| crystal | space group | functional | valence-band hole effective mass [m0] |
|---|---|---|---|
| Sr3NiScO6 | C2/c | ML-r²SCAN+U | 3.5 |
| Ni3In2Si3O12 | #62 | ML-r²SCAN | 10.5 |